LaIr₄B₄ (P4₂/n, No. 86), neutral Ir vacancy (VIr), Ir-rich
functional: ML-r²SCAN
defect formation energy: 2.61 eV

V₂O (P3̄m1, No. 164), neutral vanadium vacancy (Vac_V), V-rich
functional: ML-r²SCAN
defect formation energy: 1.06 eV

Ag₂MgTlF₇ (Imma, No. 74), neutral Mg vacancy (VMg), Mg-rich
functional: ML-r²SCAN
defect formation energy: 9.81 eV

Ca₄N₂Se (I4̄2d, No. 122), neutral Se vacancy (VSe), Se-rich
functional: ML-r²SCAN
defect formation energy: 4.93 eV

Cd₂ScPaO₆ (R3, No. 146), neutral Pa vacancy (VPa), Pa-rich
functional: ML-r²SCAN
defect formation energy: 15.96 eV

Ti3VGa2Ni2 (Cmmm), neutral Ga vacancy, Ga-rich
functional: ML-r²SCAN
defect formation energy: 2.69 eV

CdAl₄Sb₄S (R3m, No. 160), neutral Cd vacancy (VCd), Cd-rich
functional: ML-r²SCAN+rVV10
defect formation energy: 2.06 eV

Cs4PtH6 (Im-3m), neutral Cs vacancy, Cs-rich
functional: ML-r²SCAN
defect formation energy: 2.10 eV

YMgNi₂Sn₂ (P3̄m1, No. 164), neutral Ni vacancy (VNi), Ni-rich
functional: ML-r²SCAN
defect formation energy: 0.63 eV

BaSc₂S₄ (Pnma, No. 62), neutral Sc vacancy (VSc), Sc-rich
functional: ML-r²SCAN+rVV10
defect formation energy: 8.75 eV

Nb₂HfB₂ (R3̄m, No. 166), neutral B vacancy (VB), B-rich
functional: ML-r²SCAN
defect formation energy: 3.11 eV

Al₄C₂TeS (I4̄, No. 82), neutral S vacancy (VS), S-rich
functional: ML-r²SCAN
defect formation energy: 4.34 eV